These calculated values have been blurred a little, so none is exact

| formula | symmetry | case | functional | result |
|---|---|---|---|---|
| indium monophosphide | - | Be–Si complex (BeIn–SiIn) | approximate DFT-HSE06 | binding energy Eb for (Be_In–Si_In)^{×} formed from Be_In′ + Si_In^{•} (> 0 is attractive) 0.51 eV |
| gallium mononitride | - | Fe–Li complex (FeGa–LiGa) | approximate DFT-HSE06 | binding energy Eb for (Fe_Ga–Li_Ga)^{•} formed from Fe_Ga^{×} + Li_Ga^{•} (> 0 is attractive) 0.56 eV |
| indium gallium zinc oxide | P2/m | Si–vacancy complex (SiGa–VO), ordered alloy phase | approximate DFT-HSE06 | binding energy Eb for Fermi energy at mid-gap (> 0 is attractive) -0.26 eV |
| zinc-blende GaAs | F-43m | Si on As's site next to interstitial Li | approximate DFT-HSE06 | binding energy Eb for Fermi energy at mid-gap (> 0 is attractive) 0.93 eV |